A machine-learned model estimated all of the following values to approximate the stated functional; they are not calculations or measurements. Some random noise has been added.

Within the surrogate HSE06 approximation, the binding energy for a single Co interstitial adjacent to one Y atom in place of a host Si atom in SiGe (F-43m) (remark: all defects neutral) takes the value about 2.0 eV.
The surrogate HSE06 data give the pairing energy (isolated neutral defects minus neutral pair, positive if bound) for silicon with an extra Cr atom between lattice sites sitting right next to Nb occupying one Si site as about 1.7 eV.
Surrogate HSE06 puts the interstitial detachment energy (cost of moving the added interstitial far from the cluster, all species neutral) for an extra Zr atom between lattice sites held at a vacant site bordered by four B in substitutional positions in germanium at about 4.8 eV.
For a dopant-vacancy complex of composition Te3SnV in Ge, the full dissociation energy (cost of separating the cluster into a vacancy and individual dopants, all neutral) expected from surrogate HSE06 is about 6.96 eV.
We consider substitutional Sn on the Si site in the first coordination shell of Re substituting for Si in SiGe, ordered as zinc blende (the real alloy is random), for which the surrogate HSE06 pair binding energy (energy of the isolated neutral defects minus that of the neutral pair) is about 0.3 eV.
The surrogate HSE06 number for the pair binding energy (neutral charge states, negative if unbound) of the Cu_Si substitutional defect and Ba substituting for Ge on neighbouring sites in SiGe, ordered as zinc blende (the real alloy is random) is 1.7 eV.
Within the surrogate HSE06 approximation, the incremental interstitial binding energy for a single vanadium interstitial added to a cluster of two Se substituted next to a vacancy in silicon (remark: all defects neutral) takes the value about 2.1 eV.
